Neither calculated nor measured, every value below is a machine-learned model's estimate of what the named method would find. Some random noise has been added.

For the calcium-vacancy pair (Ca_Al–V_As) in AlAs, the binding energy of the complex (neutral defects, positive if bound) expected from surrogate HSE06 is 3.0 eV.
With exchange and correlation described by surrogate HSE06, the binding energy (positive if they attract) (between neutral defects) for the Na(i)–Cl(i) complex in beta-gallia (C2/m) is about 2.7 eV.
System: the (Se$_{\mathrm{As}}$–Ag$_{\mathrm{i}}$) defect complex in zincblende aluminium arsenide (F$\bar{4}$3m, No. 216); functional: surrogate HSE06; binding energy (energy cost of separating the pair) for neutral pair from neutral constituents: about 0.21 eV.
If surrogate HSE06 is used for Cl on C's site next to interstitial Pt in 3C-SiC (F-43m), the resulting binding energy (positive if they attract) (between neutral defects) is about 2.03 eV.
In this work, the binding energy for neutral pair from neutral constituents (positive if bound) for Fe at the Si position paired with a Cr interstitial (Fe$_\text{Si}$–Cr$_\text{i}$) in 4H-SiC at the surrogate HSE06 level is 3.56 eV.
This section concerns a S–Bi defect pair (S(C)–Bi(C)) in 4H-SiC (P63mc), whose binding energy (positive if they attract) (between neutral defects) in surrogate HSE06 is about 0.4 eV.
The surrogate HSE06 number for the binding energy (positive if they attract) (between neutral defects) of the silicon-cobalt pair (Si$_{\mathrm{F}}$–Co$_{\mathrm{Ca}}$) in cubic calcium fluoride is about 7.60 eV.
Turning to a vacancy of Ge next to Cl on O's site in rutile GeO2 (P42/mnm), the surrogate HSE06 E_bind for neutral pair from neutral constituents (energy cost of separating the pair) amounts to 5.6 eV.
